Properties predicted by machine learning for possibly hypothetical materials (not first-principles results):

Q: What does ML-r²SCAN+rVV10 give for Na2Al2S5 (Cmcm)?
A: The estimated lowest direct bandgap including spin-orbit interaction is 3.01 eV.

Task: estimate the ML-HSE06 result for triclinic Cs₄K₆Ge₅Te₁₀S₅ (P1̄, no. 2).
Answer: estimated lowest direct bandgap including spin-orbit interaction 2.17 eV

Task: estimate the ML-HSE06 result for monoclinic CaLaBiSe₃ (P2₁/c, no. 14).
Answer: estimated lowest direct bandgap including spin-orbit interaction 0.57 eV

Task: estimate the ML-GW (G0W0 from r²SCAN) result for cubic Sc₂Mo₃O₁₂ (Ia3̄d, no. 230).
Answer: estimated lowest direct bandgap including spin-orbit interaction 6.08 eV

Q: What does ML-r2SCAN give for monoclinic Na₃Ca₂Sb₅PdO₁₂ (C2/m, no. 12)?
A: The estimated lowest direct bandgap including spin-orbit interaction is 1.52 eV.

Task: estimate the ML-r2SCAN result for monoclinic HfPb(PO₄)₂ (C2/m, no. 12).
Answer: estimated lowest direct bandgap including spin-orbit interaction 4.49 eV

Task: estimate the ML-HSE06 result for monoclinic BiNiVO₅ (P2₁/c, no. 14).
Answer: estimated lowest direct bandgap including spin-orbit interaction 3.83 eV

Q: What does ML-r2SCAN give for monoclinic RbPbFeO₃ (P2₁/m, no. 11)?
A: The estimated lowest direct bandgap including spin-orbit interaction is 2.05 eV.